Rough figures, taken from calculations and perturbed at random.

Checked the approximate DFT (r2SCAN) energy to transfer the dopant from the In0.5Ga0.5P interior to the interface for the In0.5Al0.5P/In0.5Ga0.5P(001) heterojunction with an interfacial Cu interstitial (0.78×10¹⁴ atoms/cm²) and got about -0.18 eV.
The entry for a substitutional N impurity (Ge or Si site) at the Ge-on-Si(001) interface (1.69×10¹⁴ atoms/cm²) (remark: another sort of site lies lower) records the approximate DFT (r2SCAN) segregation energy relative to bulk germanium as -0.5 eV.
Entry for aluminum occupying the germanium site at the interface of GaAs grown on (001)-oriented germanium (1.55×10¹⁴ atoms/cm²): approximate hybrid DFT (HSE06) segregation energy relative to bulk germanium = -0.73 eV.
Density functional theory with approximate hybrid DFT (HSE06) puts the energy to transfer the dopant from the GaN interior to the interface for substitutional Si on the Al or Ga site at the Al0.25Ga0.75N/GaN(0001) heterointerface (2.85×10¹⁴ atoms/cm²) at 0.10 eV.
If approximate DFT (r2SCAN) is used for the In0.25Ga0.75N/GaN(0001) heterostructure with an interfacial N atom replaced by Sb (2.85×10¹⁴ atoms/cm²), the resulting energy to transfer the dopant from the GaN interior to the interface is -0.71 eV.
With approximate hybrid DFT (HSE06), the energy to transfer the dopant from the GaAs interior to the interface for the Al0.25Ga0.75As/GaAs(001) heterostructure with an interfacial As atom replaced by Bi (1.56×10¹⁴ atoms/cm²) is about -0.1 eV.
Q: What is the approximate DFT (r2SCAN) segregation energy relative to bulk germanium for indium replacing germanium or silicon at the interface of Si0.5Ge0.5 grown on (001)-oriented germanium (1.55×10¹⁴ atoms/cm²) (remark: the alloy is an ordered stand-in)? A: about -0.01 eV.
The approximate DFT (r2SCAN) value of the energy to transfer the dopant from the GaP interior to the interface for F (interstitial) at the boundary between the GaP layer and the underlying Si(001) (0.84×10¹⁴ atoms/cm²) is -0.2 eV.
Density functional theory with approximate DFT (r2SCAN) puts the energy to transfer the dopant from the In0.25Ga0.75As interior to the interface for the In0.25Ga0.75As/GaAs(001) heterostructure with an interfacial As atom replaced by Te (1.56×10¹⁴ atoms/cm²) at 0.11 eV.
Using approximate DFT (r2SCAN), we find that the energy to transfer the dopant from the AlN interior to the interface for Zn in place of Al or Ga at the interface of AlN on GaN(0001) (2.85×10¹⁴ per cm²) is -0.22 eV.
Applied to substitutional In on the Al or Ga site at the AlN/GaN(0001) heterointerface (2.85×10¹⁴ atoms/cm²), approximate hybrid DFT (HSE06) gives the energy to transfer the dopant from the AlN interior to the interface as about -0.02 eV.
With exchange and correlation described by approximate DFT (r2SCAN), the segregation energy relative to bulk silicon for P in place of Ge or Si at the interface of Ge on Si(001) (0.84×10¹⁴ per cm²) is 0.0 eV.
When substitutional Zn on the Ga or In site at the In0.25Ga0.75N/GaN(0001) heterointerface (2.85×10¹⁴ atoms/cm²) is treated with approximate hybrid DFT (HSE06), the energy to transfer the dopant from the In0.25Ga0.75N interior to the interface is about 0.0 eV.
With exchange and correlation described by approximate DFT (r2SCAN), the energy to transfer the dopant from the In0.5Al0.5P interior to the interface for Mg in place of Al, Ga or In at the interface of In0.5Al0.5P on In0.5Ga0.5P(001) (1.55×10¹⁴ per cm²) is about -0.1 eV.
The table lists the approximate DFT (r2SCAN) energy to transfer the dopant from the In0.5Ga0.5As interior to the interface for substitutional Te on the As or P site at the In0.5Ga0.5As/InP(001) heterointerface (0.72×10¹⁴ atoms/cm²) as 0.09 eV.
For a system consisting of O_i at the Ge/Si0.25Ge0.75(001) heterointerface (0.79×10¹⁴ atoms/cm²) (remark: the alloy is an ordered stand-in), the approximate DFT (r2SCAN) segregation energy relative to bulk germanium is about -1.92 eV.
Applied to F as an interstitial at the interface of In0.5Ga0.5P on GaAs(001) (1.56×10¹⁴ per cm²), approximate DFT (r2SCAN) gives the energy to transfer the dopant from the In0.5Ga0.5P interior to the interface as -0.27 eV.
